Estimated by a model fitted to DFT

estimated r²SCAN+rVV10 run on rock salt-type sodium fluoride (001)–osmium(0001) interface (remark: this method failed a lab check: a work of adhesion's change between two substrates) finished: interfacial work of separation = 0.5 J m⁻²
estimated r²SCAN+rVV10 run on cubic trivanadium silicide (111) grown on cubic lithium sulfide (111) (remark: this method failed a lab check: work of separation) finished: interfacial work of separation = 1.6 J m⁻²
estimated r²SCAN+rVV10 run on cubic Mo3Ge(100) grown on cubic cesium tellurium bromide (100) (remark: this method failed a lab check: work of separation) finished: interfacial work of separation = 0.5 J m⁻²
estimated r²SCAN+rVV10 run on R-3m CdCl2(0001) on P312 SrGeTeO6(0001) finished: interfacial work of separation = 0.3 J m⁻²
estimated r²SCAN+rVV10 run on orthorhombic tungsten diphosphide (010) grown on tetragonal Zr5Te4(110) finished: interfacial work of separation = 1.2 J m⁻²
estimated r²SCAN+rVV10 run on bcc chromium(110) grown on cubic cadmium telluride (110) (remark: this method failed a lab check: work of separation) finished: interfacial work of separation = 1.6 J m⁻²
estimated r²SCAN+rVV10 run on hexagonal niobium diselenide (0001) grown on zircon-type yttrium orthovanadate (110) (remark: this method failed a lab check: work of separation) finished: interfacial work of separation = 0.4 J m⁻²
estimated r²SCAN+rVV10 run on gallium oxide (11−20) (corundum type)–indium(101) interface (remark: this method failed a lab check: a work of adhesion's change between two substrates) finished: interfacial work of separation = 0.8 J m⁻²